Machine-learning estimates, not calculations

Q: What does surrogate HSE06 give for one I atom in place of a host O atom with a single Fe atom replacing Hf as its nearest neighbour in ferroelectric orthorhombic HfO2?
A: The binding energy for Fe_Hf(0) + I_O(+3) → Fe_Hf–I_O(+3) is 1.38 eV.